Surrogate-model predictions

ML-predicted HSE06 predicts that a pair made of indium replacing titanium and an interstitial vanadium atom in rutile (titanium(IV) oxide) has a pair binding energy (energy cost of separating the pair) for In_Ti^× + vanadium_i^••• ⇌ (In_Ti–vanadium_i)^••• of 0.26 eV.

ML-predicted HSE06 predicts that the lithium–nitrogen complex (Li_i–N_i) in 4H-carborundum has a pair binding energy (energy cost of separating the pair) for neutral pair from neutral constituents of 3.03 eV.

estimated HSE06 predicts that Ca on Hf's site next to Ni on Hf's site in monoclinic HfO2 [P21/c] has a pair binding energy (energy cost of separating the pair) for Ca_Hf′′ + Ni_Hf′′′ ⇌ (Ca_Hf–Ni_Hf)′′′′′ of -0.96 eV.

ML-predicted HSE06 predicts that an indium divacancy (Va_In–Va_In) in indium gallium zinc oxide [P2/m] (atomically ordered alloy) (remark: shallow levels aren't counted) has an ε(2-/3-) − Ev of 1.83 eV.